Machine-learning estimates, not calculations

{"formula": "Pnnm nickel diantimonide (010) on top of P3_121 germanium dioxide (10-10)", "xc": "ML-r²SCAN+rVV10", "remark": "this method failed a lab check: work of separation", "work of separation [J/m²]": 1.37}
{"formula": "P-3m1 SrZn2P2 (0001) on top of P6_3mc cadmium bromide (0001)", "xc": "ML-r²SCAN+rVV10", "work of separation [J/m²]": 0.37}
{"formula": "R32 trinickel diselenide (01-12) on top of P4/nmm calcium hydride iodide (001)", "xc": "ML-r²SCAN+rVV10", "remark": "this method failed a lab check: work of separation", "work of separation [J/m²]": 0.21}
{"formula": "Cmcm scandium monosilicide (111) on top of Fm-3m yttrium dihydride (111)", "xc": "ML-r²SCAN+rVV10", "work of separation [J/m²]": 1.7}
{"formula": "Pm-3m ruthenium aluminide (110) on top of I4/mcm ditantalum silicide (112)", "xc": "ML-r²SCAN+rVV10", "work of separation [J/m²]": 4.33}
{"formula": "I4/mmm tungsten disilicide (110) on top of P6_3mc zinc sulfide (0001)A", "xc": "ML-r²SCAN+rVV10", "remark": "this method failed a lab check: work of separation", "work of separation [J/m²]": 1.36}
{"formula": "Pnma Ru4Si3 (010) on top of P6_3/mmc Ti2AlN (0001)", "xc": "ML-r²SCAN+rVV10", "work of separation [J/m²]": 5.34}
{"formula": "P6_3mc KSnAs (10-10) on top of Pm-3m cesium bromide (110)", "xc": "ML-r²SCAN+rVV10", "work of separation [J/m²]": 0.29}
{"formula": "Fm-3m zirconium nitride (100) on top of P6_3/mmc Ti2GaN (10-11)", "xc": "ML-r²SCAN+rVV10", "work of separation [J/m²]": 1.84}
{"formula": "Pm-3m CuAu3 (100) on top of Pm-3m Sc3InN (100)", "xc": "ML-r²SCAN+rVV10", "work of separation [J/m²]": 3.01}
{"formula": "R-3m CuGaO2(01-12) on P-1 Nb2Se9(010)", "xc": "ML-r²SCAN+rVV10", "work of separation [J/m²]": 0.63}
{"formula": "Pm-3m scandium trialuminide (111) on top of Pm-3m cesium chloride (110)", "xc": "ML-r²SCAN+rVV10", "remark": "this method failed a lab check: work of separation", "work of separation [J/m²]": 0.38}
{"formula": "aluminum (001) in contact with barium oxide (110)", "xc": "ML-r²SCAN+rVV10", "remark": "this method failed a lab check: a work of adhesion's change between two substrates", "work of separation [J/m²]": 1.45}
{"formula": "I4_1/amd tin (110) on top of P4/nmm indium bismuthide (102)", "xc": "ML-r²SCAN+rVV10", "work of separation [J/m²]": 0.67}
{"formula": "Pnma germanium monosulfide (100) on top of P4/nmm barium hydride bromide (001)", "xc": "ML-r²SCAN+rVV10", "work of separation [J/m²]": 0.25}
{"formula": "P6/mmm LaZn5 (10-10) on top of Fm-3m silver (100)", "xc": "ML-r²SCAN+rVV10", "work of separation [J/m²]": 2.1}
{"formula": "P6_3/mmc neodymium (0001) on top of P-3m1 BaMg2P2 (0001)", "xc": "ML-r²SCAN+rVV10", "remark": "this method failed a lab check: work of separation", "work of separation [J/m²]": 1.37}
{"formula": "Pm-3m MgPd(111) on Fd-3m Ge(110)", "xc": "ML-r²SCAN+rVV10", "remark": "this method failed a lab check: work of separation", "work of separation [J/m²]": 2.29}
{"formula": "P6_3/mmc molybdenum diselenide (0001) on top of P4_2/m La2Pd2O5 (100)", "xc": "ML-r²SCAN+rVV10", "work of separation [J/m²]": 0.46}
{"formula": "Pm-3m nickel monoaluminide (110) on top of Fddd silver sulfate (111)", "xc": "ML-r²SCAN+rVV10", "remark": "this method failed a lab check: work of separation", "work of separation [J/m²]": 1.66}
{"formula": "F-43m indium antimonide (110) on top of P-4m2 AlInP2 (100) [zincblende (110)]", "xc": "ML-r²SCAN+rVV10", "work of separation [J/m²]": 0.71}
{"formula": "Sn(100) on Ti-ended Ti2SnC(0001) (211 MAX structure)", "xc": "ML-r²SCAN+rVV10", "remark": "this method has passed no lab check, and failed one on pairs that react", "work of separation [J/m²]": 3.44}
{"formula": "I4/m Ti4O5 (100) on top of Fm-3m neodymium monotelluride (100)", "xc": "ML-r²SCAN+rVV10", "work of separation [J/m²]": 1.61}
{"formula": "Pmmm KAuO2(001) on Fm-3m Rb2PtCl6(111)", "xc": "ML-r²SCAN+rVV10", "work of separation [J/m²]": 0.4}
{"formula": "P4/nmm TaMoN(001) on P63/mmc Ho(0001)", "xc": "ML-r²SCAN+rVV10", "work of separation [J/m²]": 2.59}
{"formula": "Fm-3m lanthanum monosulfide (100) on top of I4/mmm La2BiO2 (101)", "xc": "ML-r²SCAN+rVV10", "work of separation [J/m²]": 1.17}
{"formula": "Pnma titanium monoboride (210) on top of Pmmn TaNi3 (010)", "xc": "ML-r²SCAN+rVV10", "work of separation [J/m²]": 5.38}
{"formula": "Fm-3m iridium (110) on top of R-3m barium orthovanadate (01-12)", "xc": "ML-r²SCAN+rVV10", "remark": "this method failed a lab check: work of separation", "work of separation [J/m²]": 1.11}
{"formula": "Fm-3m gold (100) on top of Pm-3m AuZn (100)", "xc": "ML-r²SCAN+rVV10", "work of separation [J/m²]": 2.69}
{"formula": "R-3m KErS2 (10-14) on top of F-43m SiGe (110)", "xc": "ML-r²SCAN+rVV10", "work of separation [J/m²]": 0.78}
{"formula": "Fm-3m Co2MnAl (100) on top of Pnma strontium hafnate (010)", "xc": "ML-r²SCAN+rVV10", "remark": "this method failed a lab check: work of separation", "work of separation [J/m²]": 2.17}
{"formula": "Ccce AuSn4(110) on P63mc CdSe(10-10)", "xc": "ML-r²SCAN+rVV10", "remark": "this method failed a lab check: work of separation", "work of separation [J/m²]": 0.58}